Estimates, from a fitted model

ML-estimated bandgap [eV]
K5NaN2 is 0.95
TlBr3 is 2.18
Cd2Mn2Sb2O is 0.53
LaSBr is 3.67
TlAl0.99Sn0.01Te2.04 is 1.24
K0.6Rb0.4InS2 is 3.07
KAl0.36Te1.64O6 is 2.22
Sr2HfSnF10 is 5.77
KV2F7 is 3.85
Cd4GeS3Te3Co0.005 is 1.63
Mn0.57Zn0.43SiN2 is 3.72
Sn0.97Ge0.03Se is 0.86
Ag1.92Zn0.98Ge0.072Sn0.108Si0.85Se4 is 2.08
Sn3CrS4Cl is 1.02
BaZrS1.84Se1.16 is 1.59
Y6SeO12 is 3.99
InSe0.95Te0.05 is 1.24
Li3Tb0.05Ho0.95Sb2 is 0.52
Cu0.06Cs1.94AgBiCl6 is 2.66
Ba14PrAs7O9 is 1.06
GaTe0.4Se0.6 is 1.77
VCu3Te2O2 is 0.74
CsI3H2O9 is 4.11
Zn0.02Ni0.98Ga2O4 is 3.89